{"formula": "Zr3CuS", "sg": "Cmcm", "xc": "ML-HSE06", "predicted band gap [eV]": 0.00}
{"formula": "Ga2Al2Te3S3", "sg": "Cc", "xc": "ML-DD-r2SCANH with spin-orbit coupling", "predicted band gap [eV]": 2.77}
{"formula": "ZrTe2Br5", "sg": "C2/m", "xc": "ML-HSE06", "predicted band gap [eV]": 1.49}
{"formula": "ZnBe2Se3", "sg": "Cc", "xc": "ML-GW (G₀W₀@r2SCAN)", "predicted band gap [eV]": 4.21}
{"formula": "Al3AsSe2S", "sg": "Cm", "xc": "ML-DD-RSH-CAM with spin-orbit coupling", "predicted band gap [eV]": 2.78}
{"formula": "Sr2CdCl6", "sg": "P21/c", "xc": "ML-HSE06", "predicted band gap [eV]": 5.61}
{"formula": "Ni2Zn2O5", "sg": "Pc", "xc": "ML-HSE06", "predicted band gap [eV]": 1.31}
{"formula": "C6H5NO5S", "sg": "P-1", "xc": "ML-HSE06", "predicted band gap [eV]": 3.97}
{"formula": "CeHg2Bi2Pt4F30", "sg": "C2/m", "xc": "ML-HSE06", "predicted band gap [eV]": 2.84}
{"formula": "Mg2Sb2O7", "sg": "Imma", "xc": "ML-G0W0 with spin-orbit coupling", "predicted band gap [eV]": 4.55}
{"formula": "CoAlMn2Ge4", "sg": "C2/m", "xc": "ML-HSE06", "predicted band gap [eV]": 0.00}
{"formula": "Cr4MnZnSe8", "sg": "F-43m", "xc": "ML-HSE06", "predicted band gap [eV]": 1.31}
{"formula": "Th(AsO4)F", "sg": "C2/m", "xc": "ML-HSE06", "predicted band gap [eV]": 6.62}
{"formula": "TiCe3CaC3O15", "sg": "P6_3/mmc", "xc": "ML-HSE06", "predicted band gap [eV]": 1.27}
{"formula": "Tl2LiAsCl6", "sg": "P-3m1", "xc": "ML-HSE06", "predicted band gap [eV]": 3.61}
{"formula": "Cu6TaMg3", "sg": "F-43m", "xc": "ML-HSE06", "predicted band gap [eV]": 0.00}
{"formula": "PbFeClO2", "sg": "Immm", "xc": "ML-HSE06", "predicted band gap [eV]": 3.17}
{"formula": "Zn2MgSe3", "sg": "Cc", "xc": "ML-HSE06", "predicted band gap [eV]": 2.79}
{"formula": "H22RhC21Br2N4Cl2", "sg": "C2/c", "xc": "ML-HSE06", "predicted band gap [eV]": 2.43}
{"formula": "V3Ag2Te6Au2", "sg": "P1", "xc": "ML-HSE06", "predicted band gap [eV]": 0.26}
{"formula": "NpBr3·6H2O", "sg": "P2/c", "xc": "ML-HSE06", "predicted band gap [eV]": 3.63}
{"formula": "PdCoCa2N", "sg": "P4/mmm", "xc": "ML-HSE06", "predicted band gap [eV]": 0.00}
{"formula": "La5AsAu5", "sg": "C2/m", "xc": "ML-HSE06", "predicted band gap [eV]": 0.00}
{"formula": "Sr2SeF2", "sg": "P-3m1", "xc": "ML-HSE06", "predicted band gap [eV]": 4.02}
{"formula": "ScIn4N5", "sg": "I4/m", "xc": "ML-G0W0 with spin-orbit coupling", "predicted band gap [eV]": 1.44}
{"formula": "Cu2BeSiSe4", "sg": "Pmn21", "xc": "ML-HSE06+D3", "predicted band gap [eV]": 2.00}
{"formula": "TiRbI4", "sg": "C2/c", "xc": "ML-HSE06", "predicted band gap [eV]": 2.16}
{"formula": "PrTlP2Se6", "sg": "P2_1/c", "xc": "ML-HSE06", "remark": "4f levels left out", "predicted band gap [eV]": 2.43}
{"formula": "Nd2AcAs3O9", "sg": "P2_1/c", "xc": "ML-HSE06", "remark": "4f levels left out", "predicted band gap [eV]": 4.48}
{"formula": "CdCu2GeOS3", "sg": "Cm", "xc": "ML-HSE06", "predicted band gap [eV]": 1.45}
{"formula": "Rh3Cr12Na9Se27S", "sg": "I4/mmm", "xc": "ML-HSE06", "predicted band gap [eV]": 0.24}
{"formula": "In2Zn13Mg13Te14Se14", "sg": "R3", "xc": "ML-HSEsol", "predicted band gap [eV]": 1.26}